# Properties predicted by machine learning for real and hypothetical materials (not calculations)

Crystal, Symmetry, System, Method, Remark, Transition level below conduction band (0/-1) [eV]
Gd2Ge2O7, "Fd-3m, no. 227", Fe_Gd, ML-r²SCAN with HSE06 band edges, further charges may be stable, 1.96
HfBiLaCaO6, "R3, no. 146", N_O, ML-HSE, further charges may be stable, 3.28
Sr2InTaO6, C2/m, Sm on Sr's site, ML-r²SCAN with HSE06 band edges, further charges may be stable; 4f levels left out, 0.44
cryolite-type ScNa3F6, -, S_F, ML-DD-RSH-CAM, further charges may be stable, 5.14
SnCdAg2Se4, "I-4, no. 82", V_Ag, ML-DD-RSH-CAM, further charges may be stable, 0.87
Al2S3, P-1, Al on S's site, ML-r²SCAN+rVV10 with HSE06 band edges, further charges may be stable, 0.71
GaInCuAgTe4, "I-4, no. 82", Mg_In, ML-r²SCAN+rVV10 with HSE06 band edges, further charges may be stable, 1.07
ordered In0.125Ga0.875N, "Cm, no. 8", Mg_In, ML-HSE, further charges may be stable, 2.54